| crystal | symmetry | theory | elastic shear modulus [GPa] |
|---|---|---|---|
| Cr1 Fe1 Nd2 O14 Pt1 W2 | P-1, #2 | ML-r²SCAN | 63 |
| Ag2 Al1 Y6 | Immm, #71 | ML-r²SCAN | 25.5 |